Estimates from a network trained on simulations for real and hypothetical materials (not first-principles results):

ML-r2SCAN meta-GGA run on HgBe₄Te₄Se (112̄0) surface (R3m) finished: surface energy γ = 0.3 J/m²
ML-r2SCAN+rVV10 run on Hf₂Mg₂ZrTi₉ZnSn₃ (101̄1) surface (P6̄m2) finished: surface energy γ = 1.9 J/m²
ML-r2SCAN meta-GGA run on Cu2CdSiSeC3 (Cm), (010) surface finished: surface energy γ = 1.0 J/m²
ML-r2SCAN meta-GGA run on S₂Cd₁₅Sn₂ (011̄2) surface (R3̄m) finished: surface energy γ = 0.5 J/m²
ML-r2SCAN+rVV10 run on Sr₈Sb₄SeS (100) surface (I4̄) finished: surface energy γ = 0.7 J/m²
ML-DFT-LDA run on Pd5Sb4Cd (P4/mmm), (101) surface finished: surface energy γ = 0.9 J/m²
ML-r2SCAN meta-GGA run on NaLiY2F8 (Cmcm), (110) surface finished: surface energy γ = 0.5 J/m²
ML-r2SCAN+D4 run on CaZr₅BiTe₃Cl₅ (415̄0) surface (P3) finished: surface energy γ = 0.5 J/m²